crystal & symmetry & system & functional & remark & result \\
\hline
monoclinic Y3Te4 (20-1) & C2/m, #12 & - & ML-r²SCAN+rVV10 & - & surface energy 0.49 J/m2 \\
hexagonal Hf5Ge3(10-11) on cubic AlSb(110) & - & - & ML-r²SCAN+rVV10 & this method failed a lab check & work of separation 2.05 J/m² \\
tetragonal Hf3Pd2 & P4_2/mnm, #136 & - & ML-r²SCAN & without LO-TO splitting & highest zone-center phonon 197 cm-1 \\
trigonal La2Fe4Ag2MoPd2 & P3, #143 & Ag–Pd antisite pair, charge: 0 & ML-r²SCAN & - & energy to exchange two nearby atoms -0.19 eV \\
orthorhombic Mg2Pd5Sn & Pbam, #55 & - & ML-r²SCAN & - & bulk modulus 137 GPa \\
Ge5As4P25 & P-1 & - & ML-r²SCAN+rVV10 & - & electron effective mass 0.92 m_e \\
a-GeAsSe (atomic ratio Ge:As:Se = 28:24:48) & - & - & ML-r²SCAN & a learned potential made the glass & static dielectric constant 12.2 \\
orthorhombic Y3NiZn2 & Pnma, #62 & - & ML-r²SCAN & - & formation energy -0.36 eV/atom \\
rhombohedral Th2PbC & R-3m, #166 & Th–Pb antisite pair, charge: 0 & ML-r²SCAN & - & energy to exchange two nearby atoms 3.66 eV \\
a-GaGeTeSe (atomic ratio Ga:Ge:Te:Se = 12:5:15:68) & - & - & ML-r²SCAN+D3 & a learned potential made the glass & predicted gap without tail states 1.23 eV \\
monoclinic Bi2O3(010)/fluorite-type UN2(110) interface & - & - & ML-r²SCAN+rVV10 with HSE06 band edges & - & valence offset (film less substrate) -0.78 eV \\
monoclinic Mn4Sn2O3F6 & C2/m, #12 & - & ML-r²SCAN+rVV10 & - & electron effective mass 0.86 m_e \\
cubic Ba3GeO5 & P-43m, #215 & T = 300 K & ML-r²SCAN & - & isotopically pure lattice thermal conductivity 1.50 W/(m K) \\
rhombohedral RbErO2 & R-3m, #166 & - & ML-r²SCAN & - & mean lattice thermal conductivity with one isotope of each element at 300 K by the Boltzmann equation in r2SCAN 8.7 W/(m K) \\
a-Si–Sr–Hf–O (27 at.% Si, 3.8 at.% Sr, 3.8 at.% Hf and 65.4 at.% O) & - & - & ML-r²SCAN & a learned potential made the glass & static dielectric constant 5.91 \\
Ca2Pt3Sn & R-3m & neutral Pt vacancy, Pt-rich & ML-r²SCANh & - & formation energy 2.00 eV \\
HfCo on amorphous HfO2 & - & - & ML-r²SCAN & a learned potential made the glass; this method failed a lab check & effective work function 3.63 eV \\
ScCu2Ga on Si(001), with segregated Zn & - & - & ML-r²SCAN with HSE06 band edges & this method failed a lab check & electron barrier 0.17 eV \\
Hf & P6/mmm & dilute Mn solute & ML-r²SCAN & - & heat of solution from its element 0.48 eV \\
PbTi0.5Ge0.5O3/Ba0.5Sr0.5Hf0.25Ti0.75O3 heterojunction on KTaO3(001) & - & - & an ML model of a dielectric-dependent hybrid with spin–orbit coupling & this method failed a lab check & electron barrier from the first layer into the second -0.47 eV \\
trigonal Sc3Bi2Se & P-3m1, #164 & - & ML-r²SCAN & - & predicted band gap 0.00 eV \\
amorphous GaGe alloy (atomic ratio Ga:Ge = 84:16) & - & - & ML-r²SCAN+D3 & a learned potential made the glass & formation energy -0.52 eV/atom \\
cubic Ti3NiSi2B (110) & Fd-3m, #227 & - & ML-r²SCAN & - & surface energy 2.44 J/m2 \\
tetragonal KBiO(SO4) & I-4, #82 & - & ML-r²SCAN & - & predicted band gap 3.85 eV \\
triclinic Ca7UCd3FeO14 & P-1, #2 & - & ML-r²SCAN & - & mean lattice thermal conductivity with one isotope of each element at 300 K by the Boltzmann equation in r2SCAN 3.7 W/(m K) \\
cubic RhNi3 (310) & Pm-3n, #223 & - & ML-GGA-PBEsol & - & work function 4.85 eV \\
BaMnSe2 & Pnma & (001) surface & ML-r²SCAN & - & ionization potential 5.13 eV \\
Sc9Si4SnTe7Se4 & R3m & - & ML-HSE & - & predicted band gap 0.00 eV \\
orthorhombic Ba4Lu6O13 (100) & Iba2, #45 & - & ML-r²SCAN & - & ionization potential 4.59 eV \\
orthorhombic H16C14N6O3 (120) & Aem2, #39 & from the bulk band edges & ML-HSE & - & ionization potential 6.15 eV \\
trigonal ThCu2P2(0001)/trigonal BaSb2O6(11-20) interface & - & - & ML-r²SCAN+rVV10 with HSE06 band edges & - & valence offset (film less substrate) 3.52 eV \\
RbLi2Sb & Pmmn & - & ML-r²SCAN and r²SCAN+rVV10 & - & static dielectric constant 9.8 \\